# Machine-learning estimates for real and hypothetical materials

We ran ML-HSE06 on K₂Ga₂Te₃S in C2 and found that its estimated direct band gap is 2.62 eV.

When Na₁₂Li₄Ga₄SiTe₁₂ in I23 is calculated with ML-HSE06, the estimated direct band gap is 2.08 eV.